# A fitted model's guesses (not calculations)

ML-r2SCAN and HSE06 gives PbPtF6 [R-3m] a static dielectric constant of 14.2.
ML-r²SCAN predicts that CaTaS2N [Pmc21] has a static dielectric constant of 50.2.